Approximate values: calculated results with some random noise added.

Q: What is the approximate r2SCAN+rVV10 with HSE06 band edges ΔEc (In2Se3-tet relative to SnSb2Te4) for In2Se3-tet on SnSb2Te4? A: 0.18 eV.
In approximate r2SCAN, the E(1+/1−) - E_VBM associated with an O_i-N_C pair in 4H-SiC (No. 186) is 1.28 eV.
In the case of the PdSeO3 bilayer, the work of separation from approximate r2SCAN+rVV10 is about 0.23 J m-2.
If you need the complex binding energy for N_O× + N_O× → (N_O–N_O)× (energy released on pairing) for N on O's site next to N on O's site in theta-Al2O3 (C2/m), approximate PBE0 gives 2.13 eV.
The approximate r2SCAN+rVV10 with HSE06 band edges number for the ΔEv (Cu2MgSiS4 relative to Cu2HgSiS4) of a film of Pmn21 Cu2MgSiS4(010) on Pmn21 Cu2HgSiS4(010) is -0.1 eV.
Property: migration energy along [0 0 1]; system: migration of the potassium interstitial in zircon-type HfSiO4 (1+ charge state); approximate HSE06 value: 0.55 eV.
The table lists the approximate r2SCAN upper bound to the energy barrier for migration in three dimensions for vacancy-mediated magnesium diffusion on the aluminum sublattice in θ-Al2O3 (4- charge state) as 3.63 eV.
